Machine-learning estimates, not calculations

Formula; Method; Remark; Result
cubic ScPt3(110)/tetragonal Pt2Si(112) junction; ML-predicted r2SCAN+rVV10; -; separation work 4.26 J/m²
Pm-3m YPt3(100) on Fdd2 Y3Ge5(001); ML-predicted r2SCAN+rVV10; -; separation work 4.49 J/m²
cubic LaMg2(100)/orthorhombic ScGe(010) junction; ML-predicted r2SCAN+rVV10; -; separation work 1.45 J/m²
cubic Al(110)/cubic LaMg(100) junction; ML-predicted r2SCAN+rVV10; -; separation work 2.45 J/m²
tetragonal FePt(001)/tetragonal K2PdCl4(100) junction; ML-predicted r2SCAN+rVV10; this method failed a lab check: work of separation; separation work 0.09 J/m²
P-62m Pd2Ge(11-21) on I4122 CdAs2(110); ML-predicted r2SCAN+rVV10; this method failed a lab check: work of separation; separation work 1.34 J/m²
orthorhombic WP2(010)/cubic Pt(111) junction; ML-predicted r2SCAN+rVV10; -; separation work 3.15 J/m²
orthorhombic CaZrO3(001)/orthorhombic PrScO3(100) junction; ML-predicted r2SCAN+rVV10; -; separation work 2.76 J/m²
hexagonal YCo5(0001)/tetragonal Mo5Ge3(110) junction; ML-predicted r2SCAN+rVV10; -; separation work 4.09 J/m²
hexagonal WC(11-20)/rhombohedral NaNO3(0001) junction; ML-predicted r2SCAN+rVV10; this method failed a lab check: work of separation; separation work 2.98 J/m²
tetragonal HfSiS(001)/hexagonal YCo5(0001) junction; ML-predicted r2SCAN+rVV10; -; separation work 2.07 J/m²
cubic Cr(110)/cubic Lu2O3(110) junction; ML-predicted r2SCAN+rVV10; this method failed a lab check: work of separation; separation work 1.66 J/m²
orthorhombic PtSi(100)/hexagonal Co(10-11) junction; ML-predicted r2SCAN+rVV10; -; separation work 3.66 J/m²
P21/c Pd7Se2(001) on R-3m Bi2Te3(0001); ML-predicted r2SCAN+rVV10; this method failed a lab check: work of separation; separation work 1.02 J/m²
tetragonal IrO2(100)/cubic KMgF3(110) junction; ML-predicted r2SCAN+rVV10; this method failed a lab check: work of separation; separation work 1.78 J/m²
orthorhombic TaNi3(100)/cubic TmMg(110) junction; ML-predicted r2SCAN+rVV10; -; separation work 3.65 J/m²
Pmmn CuTe(001) on P63/mmc SrAgP(0001); ML-predicted r2SCAN+rVV10; this method failed a lab check: work of separation; separation work 0.85 J/m²
Ce(111) on rock salt-type BaO(110); ML-predicted r2SCAN+rVV10; this method failed a lab check: a work of adhesion's change between two substrates; ideal work of separation (W_sep) 1.67 J/m²
Pm-3m YPt3(110) on Fm-3m Ir2P(110); ML-predicted r2SCAN+rVV10; -; separation work 4.37 J/m²
CuPd(110) on rock salt-type CaO(001); ML-predicted r2SCAN+rVV10; this method failed a lab check: a work of adhesion's change between two substrates; ideal work of separation (W_sep) 1.11 J/m²
Cd(0001) on tugarinovite-type MoO2(−101); ML-predicted r2SCAN+rVV10; this method has passed no lab check, and failed one on pairs that react; ideal work of separation (W_sep) 0.63 J/m²
monoclinic PbTi3O7(100)/hexagonal CrSi2(10-10) junction; ML-predicted r2SCAN+rVV10; -; separation work 1.63 J/m²
cubic ScPt(110)/tetragonal V5Si3(110) junction; ML-predicted r2SCAN+rVV10; -; separation work 3.1 J/m²
Fm-3m TiC(100) on Fm-3m CdF2(110); ML-predicted r2SCAN+rVV10; this method failed a lab check: work of separation; separation work 1.26 J/m²